Estimates, from a fitted model

For each compound: ML-estimated elastic modulus E [gigapascals]; ML-estimated polycrystalline shear modulus [gigapascals]; ML-estimated modulus of compression [GPa]
MgSb2 | 40.3 15 35
Ba0.92Ni4Sb5.84Sn6.16 | 113 45 90
Y4CuCd | 68 26 54
Zr3CoGe | 180 69 130
Ta0.87V0.13C | 516 220 340
Fe2Pt0.1Co0.9 | 201 77 170
Zn0.1Cu1.82N0.3O0.78 | 69 27 110
Lu2NiSi8 | 178 72 110
rhombohedral Cr2Ge3 [R-3c] | 156 63 100
Zr2O0.788N0.197 | 202 78 160
RbV3H2O9 | 45.5 18 32
ZrMo4C5 | 439 180 310
Ni2.94Ge0.3Al0.19Fe0.57 | 217 80 190
O4Cl | 14.8 5.9 10
Pt4Sb7.17Sn4.83 | 115 44 100
Tb3Eu5O12 [Ia-3d] | 158 60 140
VNbTaTiIrC5 | 397 160 300
TiMnBi2Ru2 | 115 44 110
Cs(CuTe)2 | 34.1 13 30
Pt0.9Rh0.1 | 184 70 270
Ti2V8Si9N | 314 130 180
Gd2SrFe2O7 | 186 73 160
Al2(CoSi)3 | 242 90 170
CsO5 | 14.2 5.3 12
HfTaTiNbVN5 | 419 170 280
ScIO | 60 24 40
Al0.1V0.9 | 152 58 160
Li6Nd4O9 | 148 61 100
Zr0.9Nb0.1C | 413 170 230
LaAl9Cu2 [P6/mmm] | 134 52 90
MoNbPd | 212 74 220
Ti12Sn3Si2C7 | 273 110 170